Properties predicted by machine learning for known or invented materials (not simulated directly).

[ML-r2SCAN] Eu₇Zn₁₅Sb₁₄PdRh₁₄ (space group Pmm2): plasma frequency = 2.3 eV
[an ML model of a dielectric-dependent hybrid with spin–orbit coupling] BiAlO₃/Ba₀.₅Sr₀.₅Sn₀.₅Ti₀.₅O₃ heterostructure, coherently strained to (001)-oriented SrTiO₃ (remark: this method failed a lab check): electron barrier from the first layer into the second = 1.6 eV
[ML-r2SCAN+rVV10] Zr₀.₄₉Hf₀.₃₁Mg₀.₂O₁.₄₇N₀.₂₂ glass (remark: a learned potential made the glass): density = 6.6 g/cm³
[ML-r2SCAN+rVV10 with HSE06 band edges] Ti(0001) on ScPO4(100) (zircon structure): electron barrier = 1.8 eV
[ML-r2SCAN] Ca2GdNpO6 (space group Fm-3m): hole mass = 4 m_e
[ML-r2SCAN] Ca₄Zr₄Ge₇SiO₂₈ (space group P1): predicted band gap = 4.7 eV
[ML-r2SCAN] NiAl₂Sb₂O₇ (space group R32), (011̄2) face, from the bulk band edges: ionization energy = 6.4 eV
[an ML model of the study of adsorption in HSE06 (starting from r2SCAN+rVV10's structures)] Cd₃MnTe₄ (space group I4̄2m), (001) face: adsorption energy of CO by HSE06 = 0.0 eV
[ML-r2SCAN+U] hexagonal Rb₂MnF₆, (112̄0) face, from the bulk band edges: ionization energy = 8.9 eV
[an ML model of a learned potential] amorphous As54Y31Al15 oxynitride with 40% N: density = 4.5 g/cm³
[ML-r2SCAN+rVV10] ThZnAsN (space group P1): hole mass = 0.5 m_e
[ML-HSE06] BeSnAsP (space group I2₁2₁2₁), carbon at the phosphorus position (remark: further charges may be stable): transition level above valence band (0/-1) = 0.0 eV
[ML-r2SCAN on a learned potential's paths] stannite Cu₂CdGeS₄, copper interstitial migration, ion charge: 1, path: the easiest: migration barrier = 0.2 eV
[ML-r2SCAN] Y₉Zr₂TiC₃ (space group P1̄): bulk modulus = 63 GPa
[ML-HSE06] Sr2V3NaZr6O22 (space group P-1): predicted band gap = 4.4 eV
[an ML model of an optimally tuned hybrid with spin-orbit coupling] K2Co3Se4 (space group Fmmm): predicted band gap = 2.2 eV
[ML-r2SCAN+rVV10] amorphous Si79La21 oxynitride with 50% N (remark: a learned potential made the glass): Young's modulus = 126 GPa
[ML-r2SCAN] Na₈As₂Se (space group C2/m): energy of formation = -0.7 eV/atom
[ML-r2SCAN+rVV10] Cu3Au(111) on Zr-ended ZrB2(0001) (aluminium diboride structure) (remark: this method failed a lab check): work of separation = 4.0 J/m²
[ML-r2SCAN] Hf5CdFeCu3Pt12 (space group P-6m2), (0001) surface: work function = 4.6 eV
[ML-r2SCAN] CoTi₂WN₅ (space group P1̄): electronic permittivity = 16
[ML-r2SCAN+U and HSE06] Ni₆SiO₈ (space group Fm3̄m): static permittivity = 9
[ML-r2SCAN] CaSm₂PdO₅ (space group P4/mbm) (remark: without LO-TO splitting): top optical phonon = 686 cm-1
[ML-r2SCAN] SrMg(O2)2 (space group C2): electronic permittivity by r2SCAN = 2.9